## CsTi₇Bi₃ (P-3m1), (10-10) face
ML-r2SCAN+rVV10 results
specific surface energy: 0.7 J/m2

## CdSiAsP (I2₁2₁2₁), (102) face
ML-r²SCAN results
specific surface energy: 0.7 J/m2